Estimates, from a fitted model

For each compound: ML-estimated thermal conductivity [W/(m K)]; ML-estimated formation enthalpy [eV/at.]
Sn3AgP4: 3.97, -0.11
LiBiSe2: 0.81, -0.73
Mg1.2Tm0.001Mo0.799O4: 3.24, -2.4
Tm0.912TePd0.048: 7.2, -1.5
Ta2.4Nb0.6S2: 4.81, -0.8
hexagonal Si0.2Ge0.8C (P6_3mc, No. 186): 120, 0.08
BaMg(GeO3)2: 2.66, -2.6
Sc0.13Al0.87N: 8.5, -1.7